However they are worded, all statements below give machine-learned estimates of the named method's results, not calculations or measurements. Some random noise has been added.

Density functional theory with ML-estimated HSE06 hybrid DFT puts the binding energy (positive if they attract) (between neutral defects) for the ruthenium-antimony pair (RuZn–SbZn) in ZnTe at about 0.7 eV.
For the pair stabilization energy (energy saved by combining two neutral defects into a neutral complex) for the first-neighbour pair formed by an adsorbed niobium atom and beryllium on the Mo sublattice in MoSe2 monolayer, the ML-estimated HSE06 hybrid DFT value is 4.68 eV.
The E_bind (neutral defects, positive = bound) that ML-estimated HSE06 hybrid DFT assigns to the aluminum-bismuth pair (Alᵢ–Bi_S) in tungstenite (WS₂) (P6₃/mmc) is 1.02 eV.
This section concerns Au on Ga's site next to interstitial Hf in CuAu-I ordered InGaAs2 (P-4m2, an ordered alloy), whose binding energy of the complex (neutral pair from neutral constituents, isolated defects minus complex) in ML-estimated HSE06 hybrid DFT is 2.3 eV.
If you need the binding energy of the complex (neutral defects, isolated defects minus complex) for Co on Ca's site next to Si on F's site in CaF2 (Fm-3m), ML-estimated HSE06 hybrid DFT gives about 7.6 eV.
Within ML-estimated HSE06 hybrid DFT, the association energy (positive if bound) for neutral defects for a P_O-Alᵢ pair in InGaZnO₄ (IGZO) (#10, long-range-ordered alloy) comes to 2.3 eV.
